A fitted model's guesses for possibly hypothetical materials (not simulated directly)

formula; theory; remark; result
a-ZrO₂/Nb₃Fe interface; ML-r2SCAN; "a learned potential made the glass; this method failed a lab check"; Φm,eff 3.90 eV
film of Na(110) on LiF(001); ML-r2SCAN+rVV10 with HSE06 band edges; -; n-type Schottky barrier 4.65 eV